ML estimates for possibly hypothetical materials (not simulated directly).

Th3Zr10Ga3Bi4 (space group R-3m), (0001) face | ML-r²SCAN | work function 3.29 eV
Y3HfMnGa2Cu4 (space group Cmcm), (132) face | ML-r²SCAN | work function 3.64 eV
β-Ga2O3/β-AlGa0.75In0.25O3, (010) orientation, at the in-plane lattice constant of β-Al0.25Ga1.75O3 | an ML model of a dielectric-dependent hybrid + spin-orbit coupling (remark: this method failed a lab check) | hole barrier from the first layer into the second 0.07 eV
CsPO2Cl2 (space group Pnma) | ML-r2SCAN+U | shear modulus 4.61 GPa
Hf4CuSi4 (space group C2/m) | ML-r²SCAN | formation energy -0.77 eV per atom
MgGa2 contact on 6H-SiC(0001) | ML-r²SCAN | interface energy 1.41 J/m²
Mg2Ta6Zn (space group I4/mmm) | ML-LDA | bulk modulus 131 GPa
Bi30MoSbSe40S8 (space group P1) | ML-r2SCAN+rVV10 | predicted band gap 0.43 eV
film of amorphous Tb0.6In0.4O1.5 on SiGe3 | ML-r2SCAN with hybrid band edges (remark: a learned potential made the glass; this method failed a lab check; 4f levels left out) | electron barrier 0.69 eV
NaLiMgS2 (space group P3m1) | ML-r2SCAN+rVV10 | hole mass 1.69 m_e
CaF2 (calcium fluoride) (space group C2/c), (110) face, from the bulk band edges | ML-HSE | ionization potential 9.04 eV
CaGe4O9 (space group C2), Li_{Ca} | ML-r2SCAN with HSE06 band edges (remark: further charges may be stable) | transition level above valence band (0/-1) 1.60 eV